Estimated by a model fitted to DFT

estimated HSE06 run on monoclinic HfO2 [P21/c], Al on Hf's site next to Ni on Hf's site finished: binding energy (positive if they attract) (Al_Hf(0) + Ni_Hf(+1) → Al_Hf–Ni_Hf(+1)) = 0.93 eV